Machine-learning estimates, not calculations

Compound & Functional & Remark & Work per unit area to separate the interface into two free surfaces [J m-2] \\
\hline
rhombohedral NaInS2 (10-14) covered by tetragonal Sr2ZnN2 (001) & surrogate r2SCAN+rVV10 & - & 1 \\
orthorhombic W2C (101) covered by bcc Na (110) & surrogate r2SCAN+rVV10 & - & 1.5 \\
cubic LuMg (100) covered by hexagonal Ru7B3 (0001) & surrogate r2SCAN+rVV10 & - & 4.5 \\
P63/mmc Ta2GaC(0001) on Fm-3m LuS(100) & surrogate r2SCAN+rVV10 & - & 2.5 \\
tetragonal Hf5Te4 (110) covered by hexagonal Ti5Si3 (10-10) & surrogate r2SCAN+rVV10 & - & 2.4 \\
cubic CsF (110) covered by zircon-type HfSiO4 (100) & surrogate r2SCAN+rVV10 & - & 0.8 \\
fcc Al (100) covered by hexagonal MoC (10-10) & surrogate r2SCAN+rVV10 & - & 4.4 \\
hcp Os (10-11) covered by tetragonal NbTe4 (111) & surrogate r2SCAN+rVV10 & - & 2.6 \\
Ruddlesden-Popper Ba2ZrS4 (001) covered by hexagonal ScB2 (11-20) & surrogate r2SCAN+rVV10 & this method failed a lab check: work of separation & 1.3 \\
lorándite TlAsS2 (001) covered by cubic CsF (100) & surrogate r2SCAN+rVV10 & - & 0.3 \\
C-type Pr2O3 (110) covered by tetragonal BaSrTi2O6 (100) [perovskite (110)] & surrogate r2SCAN+rVV10 & - & 1.7 \\
tetragonal MnO2 (100) covered by cubic GeTe (100) & surrogate r2SCAN+rVV10 & - & 1 \\
trigonal Rb2PtC2 (11-20) covered by TaN (10-10) [P-62m] & surrogate r2SCAN+rVV10 & this method failed a lab check: work of separation & 1.5 \\
R3m InSe(0001) on P-3m1 CaO2H2(0001) & surrogate r2SCAN+rVV10 & - & 0.2 \\
cubic NbO (100) covered by orthorhombic Nb2C (201) & surrogate r2SCAN+rVV10 & - & 4.7 \\
hexagonal MoTe2 (0001) covered by antiperovskite Ti3InN (111) & surrogate r2SCAN+rVV10 & this method failed a lab check: work of separation & 1.2 \\
fluorite-type NiSi2 (110) covered by monoclinic Ta6S (100) & surrogate r2SCAN+rVV10 & - & 3.1 \\
hexagonal Tc (10-11) covered by fcc Al (111) & surrogate r2SCAN+rVV10 & - & 4.8 \\
Fm-3m Ir2P(100) on P-3m1 Co2AlSi2(01-11) & surrogate r2SCAN+rVV10 & - & 5.4 \\
Td-WTe2 (001) covered by monoclinic Nb6C5 (110) & surrogate r2SCAN+rVV10 & - & 1.3 \\
tetragonal TaMoN (001) covered by cubic Ca (110) & surrogate r2SCAN+rVV10 & - & 1.1 \\
Pm-3m MgAu(110) on R-3c Al2O3(01-12) & surrogate r2SCAN+rVV10 & this method failed a lab check: work of separation & 1.5 \\
tetragonal W5Si3 (110) covered by L12 CuAu3 (111) & surrogate r2SCAN+rVV10 & - & 3.3 \\
rock-salt KH (100) covered by β′-TaRu (101) & surrogate r2SCAN+rVV10 & this method failed a lab check: work of separation & 1.1 \\
cubic CoSi2 (111) covered by orthorhombic Y4C5 (110) & surrogate r2SCAN+rVV10 & - & 2.6 \\
Pm-3n V3Sn(111) on P-3m1 CaMg2N2(0001) & surrogate r2SCAN+rVV10 & this method failed a lab check: work of separation & 2.5 \\
orthorhombic Pb2OClF (001) covered by orthorhombic PdF4 (110) & surrogate r2SCAN+rVV10 & - & 1.3 \\
rutile IrO2 (110) covered by cubic YP (100) & surrogate r2SCAN+rVV10 & - & 2 \\
hexagonal WSe2 (0001) covered by hexagonal WB2 (0001) & surrogate r2SCAN+rVV10 & this method failed a lab check: work of separation & 1.1 \\
hexagonal Ti2InN (10-10) covered by hexagonal Re (10-10) & surrogate r2SCAN+rVV10 & - & 2.9 \\
I41/a BaWO4(001) on Fm-3m BaO(100) & surrogate r2SCAN+rVV10 & - & 0.6 \\
trigonal HfSe2 (0001) covered by CsCl-type NdCd (111) & surrogate r2SCAN+rVV10 & this method failed a lab check: work of separation & 1.4 \\